Rough figures, taken from calculations and perturbed at random

compound	symmetry	case	method	remark	result
ferroelectric orthorhombic HfO2	-	vacancy–vacancy complex (VHf–VO)	approximate DFT-HSE06	the host may rearrange around v_Hf–v_O(0)	transition level (0/2-) above Ev 1.51 eV
hexagonal La2O3	P-3m1	N–Y complex (NO–YLa)	approximate DFT-HSE06	the host may rearrange around N_O–Y_La(+5); N_O–Y_La(+5) may not be converged; the host may rearrange around N_O–Y_La(+4)	transition level (5+/4+) above Ev 1.22 eV
diamond cubic Si	-	substitutional In dopant (InSi)	approximate DFT-HSE06	-	acceptor level (0/1-) above Ev 0.04 eV